# ML estimates for materials that may not exist

With ML-DFT-r2SCAN, we obtain for MgPdAu (Imma) an energy of the lowest-lying plasmon of 10.3 eV.